Surrogate-model predictions for real and hypothetical materials:

Crystal; Space group; System; Theory; Remark; Result
amorphous SiTaTiGaON (14.3 at.% Si, 13.2 at.% Ta, 6.6 at.% Ti, 2.6 at.% Ga, 33 at.% O and 30.4 at.% N); -; -; ML-r2SCAN with HSE06's shift; "a learned potential made the glass; this method failed a lab check"; estimated optical band gap Eg from the Tauc plot 3.32 eV
LiReO2F4; P1; -; ML-hybrid DFT (HSE06); -; estimated band gap 5.13 eV
GdICl2; P21/m; (100) surface; ML-r2SCAN+rVV10; -; ionization energy 7.15 eV
Zr4FeBi2MoO15; R3m; -; ML-DFT (r2SCAN); -; B0 148 GPa
W(110)/anti-anatase-type Mo2N(101); -; -; ML-r2SCAN+rVV10; this method failed a lab check; ideal work of separation 4.76 J/m^2
CdAl4As4Se; R3m; -; ML-DFT (r2SCAN); without LO-TO splitting; highest optical phonon frequency at Γ 391 1/cm
Cs2RuTe3O12; R-3m; -; ML-hybrid DFT (HSE06); -; optical permittivity ε_opt 4.11
InxAl1−xP (x = 0.9375)/InxAl1−xSb (x = 0.5) grown on InP(110); -; -; ML-HSE06 + SOC; this method failed a lab check; conduction band lineup (second layer measured from the first layer) 0.35 eV
C (carbon); P63/mmc; Ru at infinite dilution; ML-r2SCAN+rVV10; -; enthalpy of dissolution of the solute from its elemental form 5.32 eV
ScV4CoCu2P2O18; P21; -; ML-hybrid DFT (HSE06); -; optical permittivity ε_opt 3.96
amorphous Lu0.8Y0.2O1.5 gate dielectric on ML MoS2; -; -; ML-r2SCAN with hybrid band edges; "a learned potential made the glass; this method failed a lab check"; electron barrier height 3.28 eV
Mg2Er on a Si(001) substrate; -; -; ML-DFT (r2SCAN); -; interface energy E_int -0.17 J/m^2
K2PdBi2 intermetallic; Cmcm; -; ML-DFT (r2SCAN); without LO-TO splitting; highest optical phonon frequency at Γ 183 1/cm
Ge6As2P6Se3; P31m; -; ML-DFT (r2SCAN); -; B0 24.4 GPa
(NH4)2AgCrF6; Fm-3m; -; ML-r2SCAN+U; -; valence-band hole effective mass 5.9 m₀
Ag2SeO4(011) [Fddd]/CaGeN2(001) [I-42d] stack; -; -; ML-r2SCAN+rVV10 with HSE06 band edges; -; valence band lineup (film measured from the substrate) -0.95 eV
amorphous Al42Ta30Hf28 oxide; -; -; ML-DFT (r2SCAN); a learned potential made the glass; static relative permittivity 14.3
Fe8Cu7Pd36; C2/m; (201) surface; ML-DFT (r2SCAN); -; work function Φ 4.76 eV
HfSn on a ZnO(0001) substrate; -; -; ML-r2SCAN with HSE06 band edges; this method failed a lab check; n-SBH -0.78 eV
CoSi2(110)/ML SnSe2 junction; -; -; ML-r2SCAN+rVV10 with HSE06 band edges; this method failed a lab check; n-SBH 0.29 eV
Os3NiGa4 intermetallic; Pm; -; ML-DFT (r2SCAN); -; ωp 3.53 eV
β-Al0.75In0.5Ga0.75O3/β-AlInxGa1−xO3 (x = 0.5) grown on β-In0.25Ga1.75O3(−201); -; -; an ML model of a dielectric-dependent hybrid + SOC; this method failed a lab check; valence band lineup (first layer measured from the second layer) 0.07 eV
Np2H2OS; P-3m1; -; ML-DFT (r2SCAN); -; electron effective mass m* 1.02 m₀
CoB(001) [Pnma]/Cs2TeCl6(111) [Fm-3m] interface; -; -; ML-r2SCAN+rVV10; this method failed a lab check; ideal work of separation 0.60 J/m^2